CeAg2Si2 [I41md, tetragonal] was studied in ML-r2SCAN, where its resistivity times mean free path along best axis equals 25 ×10⁻¹⁶ Ω m².

Within ML-r²SCAN+rVV10, BiBe2Te2 [P63/mmc, hexagonal] is found to have a density of 6.5 g/cm³.